Approximate values from a learned model

When Rb5LiO2Te [P4/mmm] is calculated with ML-HSE06, the estimated E_gap is 1.99 eV.
When Zn_Y in Y₄Hf₃O₁₂ [P-1] (at the chemical potential limit most favorable to the defect) is calculated with ML-r2SCAN with HSE06 band edges (remark: further charges may be stable), the defect formation energy at mid-gap is 0.48 eV.
When the GaSb(110)–YZn interface is calculated with ML-r2SCAN, the interfacial energy per unit area (γ_int) is -0.84 J/m².
We ran ML-r2SCAN+rVV10 on a-Sc–Zr–Ti–La–O (13.6 at.% Sc, 8.4 at.% Zr, 8.1 at.% Ti, 6.6 at.% La and 63.3 at.% O) (remark: a learned potential made the glass) and found that its E-modulus is 121 GPa.
We ran an ML model of a learned potential on amorphous Ge24As22Se45Te9 and found that its density (d) is 4.40 g/cm^3.
We ran ML-r2SCAN on the (100) surface of SbScO4 [I41/amd] and found that its oxygen adsorption energy calculated with the r²SCAN functional is 3.22 eV.
We ran ML-r2SCAN on RePb on amorphous Al2O3 (remark: a learned potential made the glass) and found that its ideal work of separation with unrelaxed surfaces is 0.23 J/m².
When the O–Zn antisite pair in ZnAl₁₀O₁₆ [Cm] (charge: 0) is calculated with ML-r2SCAN, the total energy change on exchanging the positions of two nearby atoms is 8.63 eV.
We ran ML-HSE06 on N_O in InO [I4/mmm] (remark: further charges may be stable) and found that its donor level (0/1+) above E_v is 0.11 eV.
When AlAs0.75Sb0.25/Al0.5Ga0.5As on GaSb(110) is calculated with ML-HSE06 + spin-orbit coupling (remark: this method failed a lab check), the ΔE_c (second layer relative to the first layer) is -0.45 eV.
We ran ML-r2SCAN on an YNi₅P₂(010) slab [Immm] and found that its workfunction is 4.17 eV.
When a Sc₄FeSi₂SbAs₃(01-18) slab [R-3m] is calculated with ML-r2SCAN, the surface formation energy is 0.89 J/m².
When NaV₄Ru(CO)₂₀(C₂HNF₂)₃(CN)F₂ [P1] is calculated with ML-r2SCAN+rVV10, the G-modulus is 6.4 GPa.
We ran ML-HSE06 on a-La–Si–O–N (26.7 at.% La, 12 at.% Si, 55.8 at.% O and 5.5 at.% N) (remark: a learned potential made the glass) and found that its estimated band gap E_g including band-tail states is 4.57 eV.
When amorphous Ti92Hf8 oxynitride with 5% N is calculated with ML-r2SCAN (remark: a learned potential made the glass), the static dielectric constant is 31.6.
When amorphous Ga33S67 is calculated with ML-HSE06 (remark: a learned potential made the glass), the estimated band gap (tail states excluded) is 2.78 eV.
When Ca₂CuScO₄ [I-4m2] is calculated with ML-r2SCAN, the enthalpy of formation is -2.84 eV atom⁻¹.
We ran ML-r2SCAN on a-SiO₂/a-HfO₂ (oxide layer: 75% Ho + 25% Mg) (remark: a learned potential made the glass; this method failed a lab check; the HfO2 is largely crystalline) and found that its gate threshold voltage shift is -0.348 V.
We ran ML-r2SCAN on Ca2FeSiNiOs2 [Pnma] and found that its G-modulus is 50 GPa.
We ran ML-HSE06 on As on Se's site in SnSe2 [I-42d] (remark: further charges may be stable) and found that its acceptor level (1-/0) above E_v is 1.16 eV.
When cubic ZrRu(110) deposited on chalcopyrite MgGeAs₂(100) is calculated with ML-r2SCAN+rVV10 with HSE06 band edges (remark: this method failed a lab check), the Schottky barrier height for electrons is 0.82 eV.
When Cs₃CdVSe₅ [Cm] is calculated with ML-r2SCAN, the estimated E_gap is 1.02 eV.
We ran ML-r2SCAN+rVV10 on C₆H₆ClN [P2₁/c] and found that its m_e* is 4.4 m0.
We ran ML-HSE06 on a Ba₂CeO₄(100) slab [Pbam] (from the bulk band edges) and found that its ionization potential is 5.15 eV.